Machine-learning estimates, not calculations

Within ML-predicted r2SCAN+rVV10, a Cmmm BiTi8O7(010)/R-3m LiRhO2(0001) stack (remark: this method failed a lab check: work of separation) is found to have a work of separation of 0.77 J/m².